Learned estimates of DFT results for possibly hypothetical materials (not first-principles results).

ML-HSE06 run on F₁₄Li₃Pd₄Y (No. 2) finished: electronic permittivity = 2.64
ML-r2SCAN run on Ba6Al11Ga3N18 (I-42m) finished: hole mass = 1.98 m_e
ML-r²SCAN+rVV10 with HSE06 band edges run on AlP(100)/Y₃TaO₇(010) interface, fit 2 finished: valence offset (film less substrate) = 2.05 eV
ML-DD-RSH-CAM run on LaZr3N5 (P212121), N on Zr's site (remark: further charges may be stable) finished: transition level above valence band (0/-1) = 1.36 eV
an ML model of a dielectric-dependent hybrid with spin–orbit coupling run on β-(In₀.₂₅Ga₀.₇₅)₂O₃/β-AlGaO₃ interface, strained to β-Ga₂O₃ (2̄01) (remark: this method failed a lab check) finished: electron barrier from the first layer into the second = 1.02 eV
ML-r²SCAN+rVV10 run on RbPtPaS3 (Cmcm) finished: mean electron mass = 14.0 m_e
ML-r²SCAN+rVV10 run on Ir(111) on WSi2(101) (molybdenum disilicide structure) (remark: this method failed a lab check) finished: work of separation = 4.60 J/m²
ML-r2SCAN run on CaPtSb (P-6m2), (11-21) surface finished: surface energy = 0.84 J/m2
ML-HSE06 run on NH4NaMnP2O7·3H2O (Cc), (010) surface, from the bulk band edges finished: ionization energy = 6.09 eV
ML-r2SCAN run on AcLa₂Nb₂NpO₁₇Pt₂ (No. 14) finished: hole mass = 5.2 m_e
ML-r²SCAN with HSE06 band edges run on TiZn₃ contact to InAs(110) (remark: this method failed a lab check) finished: electron barrier = -0.50 eV
ML-r²SCAN with HSE06 band edges run on CsDyMgSe₃ (No. 63), Sr atom occupying a Cs lattice site (Sr(Cs)) (remark: further charges may be stable; 4f levels left out) finished: transition level above valence band (0/-1) = 3.30 eV
ML-r2SCAN run on Y2AuGaO5 (P31m) (remark: without LO-TO splitting) finished: top optical phonon = 696 cm-1
ML-HSE06 run on B₂GeO₅ (No. 63), Ge on the B site (Ge(B)) (remark: further charges may be stable) finished: transition level above valence band (+1/0) = 3.98 eV
ML-r²SCAN+rVV10 with HSE06 band edges run on Ag(100) deposited on Ba₂Bi₂O₅(011) (remark: this method failed a lab check) finished: electron barrier = 0.90 eV
ML-r²SCAN+D4 run on Ca₁₀O₈Se₁₂Ti₅ (No. 12) finished: energy of formation = -2.51 eV/atom